# Approximate values from a learned model for possibly hypothetical materials

At the ML-r2SCAN+rVV10 level, LiPbFI2 (Cmcm, orthorhombic) shows a formation energy of -1.6 eV per atom.
According to ML-r2SCAN+rVV10, amorphous P16As47Sb37 (remark: a learned potential made the glass) has a formation energy of 0.1 eV/atom.
According to ML-r2SCAN+rVV10 with HSE06 band edges, Ca on Se's site in CdZnSe2 (P-4m2) (remark: further charges may be stable) has a transition level above valence band (0/-1) of 2.0 eV.
According to ML-r²SCAN, Lu2Zn6Th2O6S7 (Cc, monoclinic) has a predicted band gap of 2.9 eV.
According to ML-r2SCAN+rVV10, Th(111) deposited on CdTe(110) (remark: this method failed a lab check) has a work of separation of 1.5 J/m².
According to ML-HSE06 + spin-orbit coupling, Si0.25Ge0.65625Sn0.09375/Al0.8125Ga0.1875As0.125P0.875 on GaP(001) (remark: this method failed a lab check) has a hole barrier from the first layer into the second of 1.7 eV.
According to ML-r2SCAN+U, Zn3MnPd4Mo4O16 (Cm, monoclinic) has a formation energy of -1.6 eV per atom.
According to ML-HSE, Se on Zn's site in Sr4ZnSe5 (I-4m2) (remark: further charges may be stable) has a transition level above valence band (+1/0) of 0.5 eV.
At the ML-HSE level, O(i) in xenotime-type europium orthoarsenate (remark: further charges may be stable) shows a transition level above valence band (0/-1) of 2.6 eV.
At the ML-r²SCAN level, the (001) surface of Ac6As3Pt3Se7 (Cm) shows a surface energy of 0.6 J/m².
At the ML-r2SCAN+rVV10 with HSE06 band edges level, the Fe(110)/NaTaO3(010) interface shows an electron barrier of 0.2 eV.
According to ML-r2SCAN+rVV10, CsMgLuTe3 (P-1, triclinic) has a shear modulus of 13 GPa.
At the ML-r2SCAN+rVV10 level, La4CSb2 (I4/mmm, tetragonal) shows a shear modulus of 31 GPa.
According to ML-r²SCAN, SrGa6FeRu6 (P-1) has a predicted band gap of 0.0 eV.
At the ML-r²SCAN level, Mg3Ti6N5 (P-3) shows a shear modulus of 88 GPa.
According to ML-r2SCANh, CaNdMgTaO6 (P2_1, monoclinic) (remark: without LO-TO splitting) has a highest zone-center phonon frequency of 799 cm⁻¹.
According to ML-r2SCAN+rVV10 with HSE06 band edges, Zn(In) in indium monophosphide (F-43m, cubic) (remark: further charges may be stable) has a transition level above valence band (0/-1) of 0.0 eV.
According to ML-r²SCAN, the (100) face of Zr13Ta3N16 (Pm-3m, cubic) has an adsorption energy of O by r2SCAN of -1.7 eV.
At the ML-HSE level, InCrTeO6 (P-31c) shows a predicted band gap of 3.2 eV.
At the ML-HSE level, the (101) face of Mg2(CO3)F2 (C2/c, monoclinic) (from the bulk band edges) shows an ionization potential of 8.3 eV.
According to ML-r²SCAN, the (100) face of TlV3S6 (Cm, monoclinic) has an adsorption energy of OH by r2SCAN of 0.7 eV.
According to ML-r2SCAN+rVV10, C49H26 (P1, triclinic) has a hole mass of 5 m_e.
According to ML-HSE, Mo2Se3S4 (C2, monoclinic) has a predicted band gap of 1.8 eV.
At the ML-r²SCAN level, the (001) face of gallium chloride (C2/m, monoclinic) shows an ionization potential of 8.3 eV.